Neural-network predictions for real and hypothetical materials:

With ML-r2SCAN+rVV10, we obtain for tetragonal CdAs2 (110) on tetragonal TeO2 (101) (remark: this method failed a lab check) a W_sep of 0.57 J m-2. With ML-r2SCAN+rVV10, we obtain for I4/mmm Pa(110) on P-3m1 TiS2(0001) (remark: this method failed a lab check) a W_sep of 2.40 J m-2. With ML-r2SCAN+rVV10 with HSE06 band edges, we obtain for P-6m2 MoC(10-10) on P42/nmc ZrO2(100) (remark: this method failed a lab check) an n-type barrier height of 2.34 eV. Calculations on ZrAgZn14 [Cmmm] with ML-r²SCAN yield an ω_p of 4.89 eV.